cubic IrP3(100)/tetragonal SnO2(101), coincidence cell 3 by ML-r2SCAN+rVV10 (remark: this method failed a lab check) → interface separation energy 1.86 J m⁻²
a-Si26.2Zn5.7Al3.9O64.1 by ML-r2SCAN+rVV10 (remark: a learned potential made the glass) → energy of formation ΔE_f -2.81 eV atom⁻¹